Formula, Symmetry, Method, Bulk modulus B [GPa]
SrMgCdP2, "Cm, monoclinic", ML-DFT (r2SCAN), 56
NaLi15Ta16O48, "P-1, triclinic", ML-DFT (r2SCAN), 113
K2Na2CdCu3Si8O22, C2/m, ML-r2SCAN+U, 62
BiPtGaO6, "P-31c, trigonal", ML-DFT (r2SCAN), 165
Zr3GeN, "P4/mbm, tetragonal", ML-DFT (r2SCAN), 162
scandium niobate (ScNbO4), "Pnc2, orthorhombic", ML-DFT (r2SCAN), 174
PdAuTe2, "R-3m, rhombohedral", ML-r2SCAN+rVV10, 78
CaNi4Si2, Pm, ML-DFT (r2SCAN), 138
Bi4Cu8C4S7, "Pmmn, orthorhombic", ML-r2SCAN+rVV10, 72
Li2RuO4, "P-1, triclinic", ML-r2SCAN+rVV10, 63
LiSr2GeB3O9, "P63/m, hexagonal", ML-DFT (r2SCAN), 103
Na3Li6Al2GaSb6, "P21/m, monoclinic", ML-DFT (r2SCAN), 30.8
HfSn2, Fddd, ML-DFT (PBEsol), 101
Ca2Ni2Ga, "Immm, orthorhombic", ML-DFT (r2SCAN), 67
K3Na2Li12Sb3S16, "I-42m, tetragonal", ML-DFT (r2SCAN), 27.8
Y2PtSi2, "C2/m, monoclinic", ML-DFT (r2SCAN), 112